C11b TaNi2(001)/chalcopyrite-type CuPN2(110) Schottky contact | ML-r²SCAN+rVV10 with HSE06 band edges (remark: this method failed a lab check) | φ_Bn 2.0 eV
monoclinic Hf2Te(001)/cubic sodium bromide (100) Schottky contact | ML-r²SCAN+rVV10 with HSE06 band edges (remark: this method failed a lab check) | φ_Bn 1.4 eV
hexagonal tantalum disulfide (0001)/rhombohedral Ca2PI(10-14) Schottky contact | ML-r²SCAN+rVV10 with HSE06 band edges (remark: this method failed a lab check) | φ_Bn 2.0 eV
cubic holmium monotelluride (100)/monoclinic arsenic triselenide (010) Schottky contact | ML-r²SCAN+rVV10 with HSE06 band edges (remark: this method failed a lab check; 4f levels left out) | φ_Bn 0.9 eV
Fd-3m LaMg2(111) on R-3m Bi2Se3(0001) | ML-r²SCAN+rVV10 with HSE06 band edges (remark: this method failed a lab check) | φ_Bn -0.6 eV
body-centered cubic niobium(110)/tetragonal barium peroxide (001) Schottky contact | ML-r²SCAN+rVV10 with HSE06 band edges (remark: this method failed a lab check) | φ_Bn 2.3 eV
hexagonal carbon(0001)/cubic lead fluoride (111) Schottky contact, fit 3 | ML-r²SCAN+rVV10 with HSE06 band edges (remark: this method failed a lab check) | φ_Bn 2.3 eV
Pm-3m PrMg(110) on P21/m HfSe3(001) | ML-r²SCAN+rVV10 with HSE06 band edges (remark: this method failed a lab check; 4f levels left out) | φ_Bn 0.0 eV
hexagonal cadmium(0001)/rhombohedral RbLaS2(0001) Schottky contact | ML-r²SCAN+rVV10 with HSE06 band edges (remark: this method failed a lab check) | φ_Bn 3.1 eV
body-centered cubic tantalum(110)/cubic calcium sulfide (100) Schottky contact, fit 2 | ML-r²SCAN+rVV10 with HSE06 band edges (remark: this method failed a lab check) | φ_Bn 0.2 eV
Fm-3m HoAs(100) on P-3m1 Mg3Sb2(10-11) | ML-r²SCAN+rVV10 with HSE06 band edges (remark: this method failed a lab check; 4f levels left out) | φ_Bn 0.5 eV
P6/mmm TaB2(10-12) on I-42d ZnGeAs2(110) | ML-r²SCAN+rVV10 with HSE06 band edges (remark: this method failed a lab check) | φ_Bn 0.6 eV
cubic vanadium nitride (100)/orthorhombic BaCu2S2(100) Schottky contact | ML-r²SCAN+rVV10 with HSE06 band edges (remark: this method failed a lab check) | φ_Bn 1.0 eV
hexagonal Nb4AlC3(0001)/orthorhombic La2TiO5(010) Schottky contact | ML-r²SCAN+rVV10 with HSE06 band edges (remark: this method failed a lab check) | φ_Bn 1.0 eV
tetragonal pentaniobium trisilicide (110)/tetragonal zinc gallium selenide (100) Schottky contact | ML-r²SCAN+rVV10 with HSE06 band edges (remark: this method failed a lab check) | φ_Bn 1.2 eV
P-31c Ti3O(0001) on P42/mnm GeO2(100), fit 2 | ML-r²SCAN+rVV10 with HSE06 band edges (remark: this method failed a lab check) | φ_Bn -0.1 eV